Estimated by a model fitted to DFT

We ran ML-predicted r²SCAN+rVV10 on tetragonal InGaAs2(100) [zincblende (110)]/cubic CaSe(100) and found that its separation work is 0.4 J/m2. We ran ML-predicted r²SCAN+rVV10 on the MoN(10−11) (δ-MoN structure)–NiAl(110) interface (remark: this method has passed no lab check, and failed one on pairs that react) and found that its ideal work of separation (W_sep) is 3.6 J/m2. When cubic LaRh2(111)/orthorhombic ScGe2(010) is calculated with ML-predicted r²SCAN+rVV10, the separation work is 3.2 J/m2. We ran ML-predicted r²SCAN+rVV10 on cubic Pd13Te3(111)/hexagonal Sc2O2S(0001) (remark: this method failed a lab check: work of separation) and found that its separation work is 1 J/m2. When Fm-3m Rh(111) on R-3m RbHoSe2(11-20) is calculated with ML-predicted r²SCAN+rVV10 (remark: this method failed a lab check: work of separation), the separation work is 1.7 J/m2. When hexagonal TaS2(0001)/rhombohedral Bi4Se3(0001) is calculated with ML-predicted r²SCAN+rVV10, the separation work is 0.5 J/m2. When Fm-3m Co(111) on Pnma BaSi2O5(100) is calculated with ML-predicted r²SCAN+rVV10 (remark: this method failed a lab check: work of separation), the separation work is 0.3 J/m2. We ran ML-predicted r²SCAN+rVV10 on cubic V3Sn(100)/hexagonal LiNbO2(0001) (remark: this method failed a lab check: work of separation) and found that its separation work is 1.2 J/m2. When cubic TbHg(100)/cubic CaSe(100) is calculated with ML-predicted r²SCAN+rVV10 (remark: this method failed a lab check: work of separation), the separation work is 0.9 J/m2. When tetragonal Ba2Nb5O9(001)/cubic NdMg2(100) is calculated with ML-predicted r²SCAN+rVV10, the separation work is 2.2 J/m2. We ran ML-predicted r²SCAN+rVV10 on cubic Co(111)/tetragonal CuGaS2(101) (remark: this method failed a lab check: work of separation) and found that its separation work is 2 J/m2. We ran ML-predicted r²SCAN+rVV10 on cubic LaMg(110)/orthorhombic LaInO3(110) (remark: this method failed a lab check: work of separation) and found that its separation work is 2.6 J/m2.